- Bi4Ge5OsO18 (space group P1): ML-DFT-r2SCAN m_h* 9 mₑ
- F6 K6 O2 Zr1 (space group C2/c, no. 15): ML-r2SCAN+rVV10 m_h* 15 mₑ
- Ag1 H1 P1 S5 Sc1 (space group Aem2, no. 39): ML-r2SCAN+rVV10 m_h* 1.4 mₑ
- C10H11NOS (space group P-1, no. 2): ML-r2SCAN+rVV10 m_h* 7 mₑ
- B2 O6 Rb3 Y1 (space group P-3m1, no. 164): ML-DFT-r2SCAN m_h* 2.2 mₑ
- C9H6N2O3 (space group P2): ML-r2SCAN+rVV10 m_h* 6 mₑ
- RbSb2MoAsO9 (space group Fddd): ML-DFT-r2SCAN m_h* 2.9 mₑ
- Ca2 Cu1 O6 Ta1 (space group I4/mmm, no. 139): ML-r2SCAN+U m_h* 1.3 mₑ
- Al1 Ge1 Rb1 Se7 Si1 Tl1 (space group C2, no. 5): ML-r2SCAN+rVV10 m_h* 2.2 mₑ
- O6 Sb1 Sc1 Th1 (space group P4_2nm, no. 102): ML-DFT-r2SCAN m_h* 1.9 mₑ
- Al4 As2 O11 (space group R32, no. 155): ML-DFT-r2SCAN m_h* 7 mₑ
- Al2 Cu1 Na1 Te4 (space group I4mm, no. 107): ML-r2SCAN+rVV10 m_h* 0.8 mₑ